Learned estimates of DFT results for known or invented materials (not simulated directly).

## single-layer HfS2/PdBi2 interface
ML-r2SCAN+rVV10 with HSE06 band edges results
remark: this method failed a lab check
Ec − EF at the interface: 0.24 eV

## monolayer WSe2 on Nb2CS2
ML-r2SCAN+rVV10 with HSE06 band edges results
remark: this method failed a lab check
Ec − EF at the interface: 1.85 eV

## single-layer SnS2/Rh(111) interface
ML-r2SCAN+rVV10 with HSE06 band edges results
remark: this method failed a lab check
Ec − EF at the interface: 0.43 eV

## single-layer WS2/RhTe2 interface
ML-r2SCAN+rVV10 with HSE06 band edges results
remark: this method failed a lab check
Ec − EF at the interface: 1.12 eV

## single-layer GaS/NbC(100) interface
ML-r2SCAN+rVV10 with HSE06 band edges results
remark: this method failed a lab check
Ec − EF at the interface: 0.29 eV

## single-layer ZrSe2/Cu3Au(111) interface
ML-r2SCAN+rVV10 with HSE06 band edges results
remark: this method failed a lab check
Ec − EF at the interface: 0.23 eV

## single-layer BiOI/Pd(110) interface
ML-r2SCAN+rVV10 with HSE06 band edges results
remark: this method failed a lab check
Ec − EF at the interface: -0.23 eV

## monolayer SnSe on WSi2(110)
ML-r2SCAN+rVV10 with HSE06 band edges results
remark: this method failed a lab check
Ec − EF at the interface: 0.58 eV

## single-layer MoSSe (S side down)/Ni(111) interface
ML-r2SCAN+rVV10 with HSE06 band edges results
remark: this method failed a lab check
Ec − EF at the interface: 0.66 eV

## single-layer PtSe2/Cu3Au(111) interface
ML-r2SCAN+rVV10 with HSE06 band edges results
remark: this method failed a lab check
Ec − EF at the interface: 0.87 eV

## single-layer h-BN/NiSi2(111) interface
ML-r2SCAN+rVV10 with HSE06 band edges results
remark: this method failed a lab check
Ec − EF at the interface: 3.20 eV

## single-layer α-In2Se3 (octahedral In down)/Cu(100) interface
ML-r2SCAN+rVV10 with HSE06 band edges results
remark: this method failed a lab check
Ec − EF at the interface: -0.44 eV

## monolayer BiOI on CuZn(110)
ML-r2SCAN+rVV10 with HSE06 band edges results
remark: this method failed a lab check
Ec − EF at the interface: -0.32 eV

## single-layer Bi2Te3/TaS2 interface
ML-r2SCAN+rVV10 with HSE06 band edges results
remark: this method failed a lab check
Ec − EF at the interface: 0.51 eV

## single-layer Bi2Se3/Au(100) interface
ML-r2SCAN+rVV10 with HSE06 band edges results
remark: this method failed a lab check
Ec − EF at the interface: -0.71 eV

## single-layer PtTe2/Au(110) interface
ML-r2SCAN+rVV10 with HSE06 band edges results
remark: this method failed a lab check
Ec − EF at the interface: 0.74 eV